Output of a DFT surrogate for known or invented materials (not first-principles results):

We ran ML-r²SCAN+rVV10 with HSE06 band edges on the cubic CaSe (100)/cubic CaS (100) interface, fit 2 and found that its valence band lineup (CaSe measured from CaS) is 0.62 eV. We ran ML-r²SCAN+rVV10 with HSE06 band edges on the cubic ZnS (100)/orthorhombic SrHfO₃ (101) interface and found that its valence band lineup (ZnS measured from SrHfO₃) is 1.07 eV. When the rock-salt LiF (100)/zinc-blende ZnTe (110) interface, fit 2 is calculated with ML-r²SCAN+rVV10 with HSE06 band edges, the valence band lineup (LiF measured from ZnTe) is -4.31 eV. When the cubic Mg₂Ge (111)/cubic GaP (110) interface, fit 2 is calculated with ML-r²SCAN+rVV10 with HSE06 band edges, the valence band lineup (Mg₂Ge measured from GaP) is 0.77 eV. We ran ML-r²SCAN+rVV10 with HSE06 band edges on the orthorhombic CaMnO₃ (100)/cubic CaS (100) interface, fit 2 and found that its valence band lineup (CaMnO₃ measured from CaS) is -1.42 eV. When Fm-3m Ar(100) on Fddd BaAu2P4(011) is calculated with ML-r²SCAN+rVV10 with HSE06 band edges, the valence band lineup (Ar measured from BaAu₂P₄) is -6.21 eV. When the orthorhombic MgB₇ (011)/rhombohedral RbHoSe₂ (0001) interface is calculated with ML-r²SCAN+rVV10 with HSE06 band edges (remark: 4f levels left out), the valence band lineup (MgB₇ measured from RbHoSe₂) is -1.11 eV. When the rhombohedral ZnPdF₆ (011̄2)/pyroxene-type BiGaO₃ (100) interface is calculated with ML-r²SCAN+rVV10 with HSE06 band edges, the valence band lineup (ZnPdF₆ measured from BiGaO₃) is -2.63 eV. When the hexagonal PbI₂ (0001) [4H polytype]/zircon-type ZrSiO₄ (110) interface is calculated with ML-r²SCAN+rVV10 with HSE06 band edges, the valence band lineup (PbI₂ measured from ZrSiO₄) is 2.92 eV. When the defect chalcopyrite ZnAl₂Te₄ (100)/tetragonal AlInP₂ (100) [zincblende (110)] interface, fit 4 is calculated with ML-r²SCAN+rVV10 with HSE06 band edges, the valence band lineup (ZnAl₂Te₄ measured from AlInP₂) is -0.02 eV. We ran ML-r²SCAN+rVV10 with HSE06 band edges on P63mc CdS(10-10) on Pnnm OsSb2(010) and found that its valence band lineup (CdS measured from OsSb₂) is -0.97 eV. We ran ML-r²SCAN+rVV10 with HSE06 band edges on the tetragonal Sr₃Ti₂O₇ (001)/rhombohedral AgScO₂ (011̄2) interface and found that its valence band lineup (Sr₃Ti₂O₇ measured from AgScO₂) is -0.44 eV. When Fm-3m ThO2(111) on P63mc PbI2(0001) [4H polytype] is calculated with ML-r²SCAN+rVV10 with HSE06 band edges, the valence band lineup (ThO₂ measured from PbI₂) is -0.16 eV. We ran ML-r²SCAN+rVV10 with HSE06 band edges on P21/m ZrS3(001) on R-3m Bi2Te2Se(0001) and found that its valence band lineup (ZrS₃ measured from Bi₂Te₂Se) is -1.31 eV. When the trigonal La₂O₃ (011̄1)/orthorhombic Ag₅SbS₄ (010) interface is calculated with ML-r²SCAN+rVV10 with HSE06 band edges, the valence band lineup (La₂O₃ measured from Ag₅SbS₄) is -1.20 eV. We ran ML-r²SCAN+rVV10 with HSE06 band edges on the zircon-type TaBO₄ (100)/hexagonal MoTe₂ (0001) interface and found that its valence band lineup (TaBO₄ measured from MoTe₂) is -3.91 eV.